Learned estimates of DFT results for real and hypothetical materials (not calculations).

VMoAs2 (space group Pmc21); ML-DFT-r2SCAN; bulk modulus B: 133 GPa
KN₃ (space group Pa3̄, No. 205); ML-r²SCAN, quasi-harmonic to first order; average linear CTE at room temperature (r2SCAN): 39 10⁻⁶/K
CaIn₂O₄ (space group Fd3̄m, No. 227), La substituting for Ca (La_Ca); ML-DFT-HSE06 (remark: further charges may be stable); (+/0) thermodynamic transition level above the valence band edge: 3.6 eV
HoInO₃ (space group Pnma, No. 62); ML-DFT-r2SCAN; average LTC at room temperature excluding isotope scattering, from r2SCAN Boltzmann transport calculations: 2.1 W/m-K